However they are worded, all statements below give machine-learned estimates of the named method's results, not calculations or measurements. Some random noise has been added.

The estimated r2SCAN+rVV10 prediction for the interfacial work of separation of the Cu(111)/MoSi-ended A15-type Mo3Si(001) interface with P at 7.4 atoms per nm² (remark: this method has passed no lab check, and failed one on pairs that react) is 2.2 J/m².
With exchange and correlation described by estimated r2SCAN+rVV10, the work of separation for the Cr(110)-on-Zr-ended 211 MAX-type Zr2SnC(0001) interface carrying 0.56 ML of S (remark: this method has passed no lab check, and failed one on pairs that react) is 2.6 J/m².
For the work of adhesion (energy per area to part the interface into relaxed surfaces, leaving the impurity where the energy is lower) for Sb(0001) deposited over an amount of H equivalent to 2.33 ML on W2B(101) (CuAl2 structure) (remark: not checked against measurements), the estimated r2SCAN value is about 0.3 J/m2.
In the estimated r2SCAN description of CoAl(110) on Mo-ended Mo3Si(001) (A15 structure) with 4.9 atoms/nm² of Ti trapped beneath the film (remark: not checked against measurements), the work of adhesion (energy per area to part the interface into relaxed surfaces, leaving the impurity where the energy is lower) is about 2.8 J/m2.
For a system consisting of Rh(001) on zircon-type ScPO4(100) with 6.1e14 atoms/cm² of H trapped beneath the film (remark: this method failed a lab check: a work of adhesion's change between two substrates), the estimated r2SCAN+rVV10 relaxed work of separation is 0.79 J/m2.
This section concerns the interface between Mo(110) and TaN(11-20) (ε-TaN structure) containing F at 3/4 monolayer coverage (remark: not checked against measurements), whose interfacial work of separation in estimated r2SCAN is 0.1 J/m².
The entry for a layer of Sr(111) on a substrate of N-ended Ta2N(-12-11) (ε-Fe2N structure) with Al at a coverage of 0.57 ML sandwiched between them (remark: this method has passed no lab check, and failed one on pairs that react) records the estimated r2SCAN+rVV10 relaxed work of separation as 1.9 J/m2.
For the TiN(001)/C49-type TiSi2(001) junction incorporating O at 10.5 atoms per nm² (remark: not checked against measurements), the relaxed separation work (lower of the values for leaving the impurity on the film or on the substrate) at the estimated r2SCAN level of theory is 0.69 J/m2.
